Learned estimates of DFT results for possibly hypothetical materials (not first-principles results).

crystal  space group  method  minimum plasma frequency [eV]
Ba₄ZnIn  P4/mmm  ML-r2SCAN meta-GGA  1.24
MgAu2GeSe4  I-4  ML-r2SCAN meta-GGA  0.45